Estimates, from a fitted model

Columns: ML-estimated bulk modulus B [GPa]; ML-estimated elastic modulus E [GPa]
Ag0.9Al0.1 is 104 80
Al1 Co1 Mn1 Rh1 is 174 220
Au1 F7 Se1 is 13.2 15
cobalt monohydride is 196 250
Ni4Ta2O9 is 189 220
As4 C1 Ge1 O13 is 43.4 74
C1 Mn3 Y1 is 120 180
H1 K2 O5 P1 Zn1 is 41.9 51
Eu1 Pr2 is 18.2 29
Zr8.28Sn0.72Mo4O3 is 180 180
Ba1 Ca1 O6 Si2 is 82 110
O3 Pd1 Sr1 is 127 150
MgAgAs0.85P0.15 is 67 80
Cr2 Ge1 O4 is 133 170
Pr0.3Er0.7 is 39.9 56
Br9 Cl2 Co1 Gd3 is 24.4 27